Estimated by a model fitted to DFT

[surrogate r²SCAN+rVV10] C15 YRh2 (111)/rhombohedral Ba2PCl (01-12) (remark: this method failed a lab check: work of separation): work of separation = 1.84 J/m²
[surrogate r²SCAN+rVV10] orthorhombic Ru5Si3 (100)/cubic KZnF3 (100) (remark: this method failed a lab check: work of separation): work of separation = 1.02 J/m²